These calculated values have been blurred a little, so none is exact.

The entry for a defect pair of C substituting for O and N substituting for O in monoclinic ZrO2 (remark: a level of C_O–N_O may be missing) records the approximate hybrid DFT (HSE06) metastable (2-/3-) CTL below the CBM as about 2.2 eV.
What does approximate DFT (r2SCAN) give for the migration barrier in the (0 0 1) plane of Au_{i} migration in hexagonal BN (P63/mmc, No. 194, singly negative)? about 0.52 eV.
Evaluating the energy for Ge-site substitution in the Si0.75Ge0.25 interior with respect to the main interfacial site for Zn in place of Ge or Si at the interface of Si0.75Ge0.25 on Si(110) (1.19×10¹⁴ per cm²) (remark: the alloy is an ordered stand-in) with approximate DFT (r2SCAN) gives about 0.02 eV.
The (3+/0) CTL above the VBM for a defect pair of S substituting for O and a Na interstitial in alpha-quartz SiO2 (P3221, No. 154) (remark: S_O–Na_i(+3) may not be converged; the host may rearrange around S_O–Na_i(+3)), according to approximate PBE0, is 2.4 eV.
Within the approximate hybrid DFT (HSE06) approximation, the solute energy difference (germanium interior minus silicon interior) for substitutional B on Ge or Si sites at the Ge/Si(110) interface (1.59·10¹⁴ at./cm²) takes the value about -0.66 eV.
The approximate hybrid DFT (HSE06) data give the migration barrier for 3D percolation for P_{i} migration in α-quartz GeO2 (P3121, No. 152, singly negative) (remark: In r2SCAN a form with the displaced host atom further from the guest, or the host further rearranged, lies up to 0.3 eV below the lowest compact form) as 2.09 eV.
The predicted (3-/4-) CTL above the VBM for Al on Zr's site next to W on Hf's site in HfZrO4 (Pc, an ordered alloy) (remark: some electrons of Al_Zr–W_Hf(-4) may be the host's own), using approximate hybrid DFT (HSE06), is about 4.9 eV.
Next is Fe substituting for Al, Ga or In at the In0.5Al0.5As/In0.5Ga0.5As(001) interface (1.44·10¹⁴ at./cm²), where approximate hybrid DFT (HSE06) puts the band offset shift (In0.5Al0.5As − In0.5Ga0.5As) at -0.01 eV.
Next is N on O's site in anatase TiO2 (I41/amd), where approximate DFT (r2SCAN) puts the (5+/-) CTL above the VBM at about 1.40 eV.
As for P63/mmc BN(0001) on P3121 Se(10-10), the work of interfacial separation with approximate r²SCAN+rVV10 comes out at about 0.25 J m-2.
This section concerns a defect pair of Be substituting for Ga and Mg substituting for Ga in beta-Ga2O3 (C2/m, No. 12), whose pair binding energy for Fermi level in the middle of the gap (> 0 is attractive) in approximate hybrid DFT (HSE06) is about -0.2 eV.
